Estimated by a model fitted to DFT

compound & theory & remark & work of separation [J m-2] \\
\hline
KErS$_{2}$ (10$\bar{1}$4)/CaP (10$\bar{1}$0) & ML-estimated r2SCAN+rVV10 & - & 0.83 \\
NbB (001)/Na (100) & ML-estimated r2SCAN+rVV10 & - & 1.15 \\
SbI$_{3}$ (10$\bar{1}$1)/BaSe$_{3}$ (001) & ML-estimated r2SCAN+rVV10 & - & 0.36 \\
Pt(001) on Al-ended Ti2AlN(0001) (211 MAX structure) & ML-estimated r2SCAN+rVV10 & this method has passed no lab check, and failed one on pairs that react & 5.45 \\
KAlF$_{4}$ (001)/CaSO$_{4}$ (010) & ML-estimated r2SCAN+rVV10 & - & 0.19 \\
Y$_{5}$Ge$_{3}$ (10$\bar{1}$0)/SrMg (100) & ML-estimated r2SCAN+rVV10 & - & 1.76 \\
Sm$_{2}$O$_{2}$Se (01$\bar{1}$1)/SrS$_{2}$ (100) & ML-estimated r2SCAN+rVV10 & - & 0.76 \\
Pt$_{2}$Ge$_{3}$ (100)/FeNi (001) & ML-estimated r2SCAN+rVV10 & - & 3.08 \\